{"formula": "SrBiCdFeO6", "sg": "Pc", "xc": "ML-r2SCAN+U", "elastic stiffness constant C44 [GPa]": 70}